## BC₂₄Sb₇Zr₃₂ in P4/mmm, (001) surface plane
an ML model of the study of adsorption in HSE06 (starting from r2SCAN's structures) results
adsorption energy E_ads of N at the HSE06 level: 0.02 eV

## Zr9In3Tc4S24 in P4mm
ML-r²SCAN results
unscreened plasma frequency: 1.08 eV

## C₆Li₁₅N₃O₉ in P2₁
ML-HSE results
predicted band gap Eg: 5.22 eV

## crystalline Ta₃Al on top of a-Al₂O₃
ML-r²SCAN results
remark: a learned potential made the glass
unrelaxed work of separation: 3.03 J m-2

## Al0.5Ga0.5As/AlAs on GaAs0.5Sb0.5(001)
ML-HSE06 + spin-orbit coupling results
remark: this method failed a lab check
conduction band discontinuity ΔEc (positive if higher in AlAs): -0.11 eV

## C15 Pt₂Sr, (100) surface plane
ML-r²SCAN results
γ_surf: 1.20 J m-2

## Au(111) on a TiSi₂(111) (C49 structure) substrate
ML-r2SCAN+rVV10 results
remark: this method failed a lab check
reversible work per unit area to separate the interface into two free surfaces: 2.15 J m-2

## RaPb2 in P-3m1
ML-r²SCAN results
predicted band gap Eg: 0.00 eV

## Hf₂IrRe in Fm-3m, (111) surface plane
ML-r²SCAN results
γ_surf: 3.07 J m-2

## Al₂O₇Pt₂ in P2/m, (101) surface plane
ML-r²SCAN results
IP: 6.78 eV

## Cd(0001) on a TiO2-terminated SrTiO₃(001) (cubic perovskite structure) substrate
ML-r2SCAN+rVV10 results
remark: this method failed a lab check
reversible work per unit area to separate the interface into two free surfaces: 0.66 J m-2

## Rh₂P(100) on NbSe₂(0001)
ML-r2SCAN+rVV10 results
remark: this method failed a lab check
work per unit area to separate the interface into two free surfaces: 2.32 J m-2

## AsFe₈O₈ in Fmmm
ML-r²SCAN results
shear modulus μ: 45.9 GPa

## La₆O₁₂V in R-3, (11-20) surface plane
ML-r²SCAN results
work function Φ: 3.94 eV

## Ru(0001) on a Na₂O(111) (antifluorite structure) substrate
ML-r2SCAN+rVV10 with HSE06 band edges results
electron barrier height: 2.55 eV

## CaAg(010) on tetragonal MoO₂(101)
ML-r2SCAN+rVV10 results
remark: this method failed a lab check
work per unit area to separate the interface into two free surfaces: 1.96 J m-2

## Rh(111) on a ZrO₂(111) (baddeleyite structure) substrate
ML-r2SCAN+rVV10 with HSE06 band edges results
electron barrier height: 1.85 eV

## AgRh in Pm-3m, (111) surface plane
ML-r²SCAN results
γ_surf: 1.48 J m-2

## a-Zr₆₁Si₁₂B₂₇ (at.%)
ML-r²SCAN results
remark: a learned potential made the glass
mass per unit volume: 5.90 g/cm3

## a-Si₀.₇Ge₀.₃O₂/GaAs insulator-semiconductor interface
ML-r2SCAN with hybrid band edges results
remark: a learned potential made the glass; this method failed a lab check
conduction band discontinuity ΔEc (positive if higher in Si₀.₇Ge₀.₃O₂): 2.75 eV

## AlLaO₆Te in P312
ML-r²SCAN results
K0: 150 GPa

## VH2 on GaAs(110)
ML-r2SCAN with HSE06 band edges results
remark: this method failed a lab check
electron barrier height: 0.42 eV

## amorphous La49Al39V12 oxide
ML-r²SCAN results
remark: a learned potential made the glass
predicted bandgap with tail states: 3.46 eV

## BiTa₂Tc in Fm-3m, (111) surface plane
ML-GGA-PBEsol results
work function Φ: 4.26 eV